Estimates, from a fitted model

Table. ML-estimated band gap [eV].
Ge0.9Sn0.1Sb4Te7: 0.37
CsTb2Ag3S0.4Te4.6: 1.3
Rb8Mn3C2Se6O22: 4.1
As2Sn0.94Al0.06Be: 1.2
Zr2Cd3Mo3Br2N8: 1.8
LaTlSiS4: 3.1
InP0.78Sb0.22: 0.9
Sn0.11Ca0.89Se (tin calcium selenide): 2.8
Zn0.9Be0.1S (zinc beryllium sulfide): 3.8
Li2WSeO6: 4.4
SrAg2GeSe4: 1.4
Rb3P1.52Bi0.48Cl9: 2.8
Na3NdAs2S8: 2.3
Na0.85Li0.15AsSe2: 1.7
As0.06P1.94O3 (P21/m): 5.2
EuErCuSe3 (europium erbium copper selenide) (Pnma): 1.7
LiYbS2 (lithium ytterbium sulfide): 2.7
LiAl0.6Ga0.4Si2O6: 7.8
Tl2In2SiSe6: 2.0
Cs2PdS2: 1.8
Cs2Gd2Sb2Se9: 1.5
Cs2NaBiBr5.8I0.2: 2.5
KSi0.13Ge0.87: 1.4
Pb0.8Ag0.2Se (lead silver selenide): 0.40